# Approximate values from a learned model for possibly hypothetical materials (not calculations)

1. Mg5SrO6 [C2/m], at 300 K: ML-r²SCAN+U isotopically pure lattice thermal conductivity 3.9 W/(m K)
2. CaAlO(BO3) [Ccc2], at 300 K: ML-DFT-r2SCAN isotopically pure lattice thermal conductivity 3.8 W/(m K)
3. Cu6 Fe3 P8 S4 Te3 [P-1], at 300 K: ML-DFT-r2SCAN isotopically pure lattice thermal conductivity 3.3 W/(m K)
4. Cd1 I1 Sc1 Te2 [C2/m], at 300 K: ML-r²SCAN+rVV10 isotopically pure lattice thermal conductivity 0.94 W/(m K)
5. H6 In1 K1 Ru1 [P312], temperature: 300: ML-r²SCAN+rVV10 mean lattice thermal conductivity with one isotope of each element at 300 K by the Boltzmann equation in r2SCAN 4.6 W/(m K)
6. Al8 As7 N1 [F-43m], at 300 K: ML-DFT-r2SCAN isotopically pure lattice thermal conductivity 33 W/(m K)
7. Ge2 La1 Li5 S8 [I-42m], at 300 K: ML-DFT-r2SCAN isotopically pure lattice thermal conductivity 2.35 W/(m K)
8. Ag1 Ca2 Ga1 Te4 [I-42m]: ML-r²SCAN+rVV10 mean lattice thermal conductivity with one isotope of each element at 300 K by the Boltzmann equation in r2SCAN 0.64 W/(m K)
9. Al2 O6 W1 [P42/mnm], temperature: 300: ML-DFT-r2SCAN mean lattice thermal conductivity with one isotope of each element at 300 K by the Boltzmann equation in r2SCAN 14.0 W/(m K)
10. Cs1 Li1 Na1 Sb1 [Pmn21]: ML-r²SCAN+rVV10 mean lattice thermal conductivity with one isotope of each element at 300 K by the Boltzmann equation in r2SCAN 0.89 W/(m K)
11. CdZn4Te4S [Imm2]: ML-DFT-r2SCAN mean lattice thermal conductivity with one isotope of each element at 300 K by the Boltzmann equation in r2SCAN 7.6 W/(m K)
12. Ag1 Al1 Be1 Te3 [Cm]: ML-r²SCAN+rVV10 mean lattice thermal conductivity with one isotope of each element at 300 K by the Boltzmann equation in r2SCAN 4.4 W/(m K)